| Compound | Theory | Remark | Work of separation [J/m²] |
|---|---|---|---|
| cubic GeTe(100)/cubic Cu(100) junction, fit 3 | ML-r²SCAN+rVV10 | this method failed a lab check | 1.70 |
| P-3m1 TiSe2(0001) on P63/mmc Ta2AlC(0001) | ML-r²SCAN+rVV10 | this method failed a lab check | 2.33 |
| tetragonal BaTiO3(110)/orthorhombic MgB7(011) junction | ML-r²SCAN+rVV10 | this method failed a lab check | 1.96 |
| orthorhombic La3TaO7(001)/hexagonal LiNbO2(0001) junction | ML-r²SCAN+rVV10 | this method failed a lab check | 1.71 |